Surrogate-model predictions

{"formula": "SrMg (110)/W₅Si₃ (110) junction", "xc": "ML-predicted r2SCAN+rVV10", "work of separation (WoS) [J/m2]": 2.3}
{"formula": "P63/mmc Ru(10-10) on I41/amd Sn(100)", "xc": "ML-predicted r2SCAN+rVV10", "work of separation (WoS) [J/m2]": 3.53}
{"formula": "Hf₃Si₂ (100)/PtS (001) junction", "xc": "ML-predicted r2SCAN+rVV10", "remark": "this method failed a lab check: work of separation", "work of separation (WoS) [J/m2]": 2.82}
{"formula": "MgPSe₃ (0001)/BP (111)A junction", "xc": "ML-predicted r2SCAN+rVV10", "work of separation (WoS) [J/m2]": 0.97}
{"formula": "TaGe₂ (0001)/Cd (0001) junction", "xc": "ML-predicted r2SCAN+rVV10", "work of separation (WoS) [J/m2]": 1.66}
{"formula": "MnAl (001)/Cs₂TeCl₆ (100) junction", "xc": "ML-predicted r2SCAN+rVV10", "remark": "this method failed a lab check: work of separation", "work of separation (WoS) [J/m2]": 0.47}
{"formula": "P-6m2 TaN(11-20) on Pm-3m SrTl(110)", "xc": "ML-predicted r2SCAN+rVV10", "work of separation (WoS) [J/m2]": 2.28}
{"formula": "P63/mmc K3Sb(0001) on Cmcm InVO4(011)", "xc": "ML-predicted r2SCAN+rVV10", "work of separation (WoS) [J/m2]": 0.92}
{"formula": "interface between Nb (110) and Al-terminated 312 MAX-structured Ti₃AlC₂ (0001)", "xc": "ML-predicted r2SCAN+rVV10", "remark": "this method has passed no lab check, and failed one on pairs that react", "interfacial cleavage energy [J/m2]": 3.93}
{"formula": "interface between Re (0001) and Al₂O₃ (100) (β-gallia type)", "xc": "ML-predicted r2SCAN+rVV10", "remark": "this method failed a lab check: a work of adhesion's change between two substrates", "interfacial cleavage energy [J/m2]": 0.84}
{"formula": "LaGa₂ (101̄2)/Mg₂Ge (110) junction", "xc": "ML-predicted r2SCAN+rVV10", "remark": "this method failed a lab check: work of separation", "work of separation (WoS) [J/m2]": 1.43}
{"formula": "Ta₂Ni (211)/TaRu (101) junction", "xc": "ML-predicted r2SCAN+rVV10", "work of separation (WoS) [J/m2]": 4.99}
{"formula": "SrTl (111)/hexagonal BN (0001) junction", "xc": "ML-predicted r2SCAN+rVV10", "remark": "this method failed a lab check: work of separation", "work of separation (WoS) [J/m2]": 0.39}
{"formula": "KMnF₃ (100)/NiO (100) junction", "xc": "ML-predicted r2SCAN+rVV10", "work of separation (WoS) [J/m2]": 2.04}
{"formula": "Ni₃Si (110)/CuAlTe₂ (110) junction", "xc": "ML-predicted r2SCAN+rVV10", "remark": "this method failed a lab check: work of separation", "work of separation (WoS) [J/m2]": 2.48}
{"formula": "P4/nmm HfSiS(001) on Pm-3m SrMg(100)", "xc": "ML-predicted r2SCAN+rVV10", "work of separation (WoS) [J/m2]": 1.1}